Compound & Space group & System & Method & Result \\
\hline
Nb$_3$GaN & Cmcm & (130) surface plane & ML-GGA-PBEsol & workfunction 4.27 eV \\
amorphous Mg41Si38Ta13Al8 oxide & - & - & an ML model of a learned potential & ρ 3.56 g/cm³ \\
CuNiSnF$_8$ & P1 & - & ML-r2SCAN and HSE06 & electronic dielectric constant 2.29 \\
Cu$_3$Os & P4/mmm & (102) surface plane & ML-r²SCAN & workfunction 4.84 eV \\